Surrogate-model predictions

estimated HSE06 run on 4H-SiC, nearest-neighbour pair of Mn at an interstitial site and S at a site normally held by C finished: binding energy for S_C(+1) + Mn_i(0) → S_C–Mn_i(+1) = 0.87 eV